* Sc2CoGa2 (C2/m): ML-DFT (PBEsol) bulk resistivity at room temperature 84 μΩ cm
* Cmcm CaTi2O4(001) on Pbcn CaB2O4(101): ML-r2SCAN+rVV10 (remark: this method failed a lab check) ideal work of separation 1.24 J m⁻²
* Ru2Al2Ge(001) surface (I4/mmm): ML-DFT (r2SCAN) work function 4.59 eV
* tristrontium tungstate (Sr3WO6) (C2/c), evaluated at temperature T = 300 K: ML-r2SCAN+U lattice thermal conductivity without isotope scattering 2.46 W/(m K)